Estimates, from a fitted model

# ML-estimated ΔH_f [eV/atom]; ML-estimated modulus of compression [GPa]; ML-estimated volume per atom [Å³]
GeBi4Se7: -0.32 45.4 27
H2Rh: 0.00 165 6.8
Te2WO9: -1.36 100 12.0
Li3H2F5: -2.60 38.0 8.7
Si3Pd2: -0.39 145 15.4
InHg3 intermetallic: -0.07 38.6 24
Sn2Bi2O7 (tin bismuth oxide): -1.66 167 13.4
Ce4Ni3 intermetallic: -0.34 42.8 23
LuCo0.7Fe0.3O2.968 (lutetium cobalt iron oxide): -2.68 187 10.8
K2GeBr6: -1.30 14.4 31
Na2PdN8O12F6: -0.70 14.3 13.4
Be(GaH4)2 [P-3m1]: 0.03 10.1 12.6
CuRuCl6: -0.69 15.2 23
GaH3 (gallium hydride): 0.17 8.8 13.2
Mg3PbBr8 (magnesium lead bromide): -1.53 19.7 30
PmAs (promethium arsenide): -1.66 84 26
Zn11Ge2 (zinc germanide): -0.02 73 16.0
CdGa1.2Bi0.8O4: -1.67 99 13.6
B2Se3 [P21/c]: -0.23 16.7 22
FeAg: 0.25 113 14.9
Ag2Sb: 0.01 73 20
CaMn12TiTa6O30: -2.64 156 11.6
GaSb0.9Bi0.1 [F-43m]: -0.19 57 29
Zn5Si3 (zinc silicide): -0.03 78 17.0
Tl2HgF4 (thallium mercury fluoride) [I4/mmm]: -1.67 32.0 19.1
YAsF8: -3.06 26.1 14.4
S2(H4MoO6)(H6MoO6)·2H2O [P-1]: -1.22 21.3 10.2
Rb3Na(SeO4)2: -1.62 29.3 17.4
NNa4O4Re: -1.58 41.9 13.8
TmTaO4 [C2/c]: -3.57 179 12.0